ML estimates for possibly hypothetical materials (not calculations)

We ran ML-r²SCAN on Al2Ba2CaO6(01-18) [R-3m] and found that its DFT-r2SCAN CO adsorption energy is -0.8 eV.